Machine-learning estimates, not calculations

3C-SiC, Cl-for-Si substitution complexed with interstitial Mn by surrogate HSE06 (remark: shallow levels aren't counted) → (3+/2+) defect level above the top of the valence band 0.24 eV